Machine-learning estimates (not simulated directly)

Pd [#225], isolated Ag solute atom by ML-r²SCAN => solution energy E_sol (elemental solute reference) -0.01 eV